Estimates, from a fitted model

-- ML-estimated band gap of Ag0.084Cu0.336Bi2Se3 (R-3m, No. 166) is 0.38 eV
Working with CrN0.776P0.194? Remember its ML-estimated Young's modulus is 336 GPa.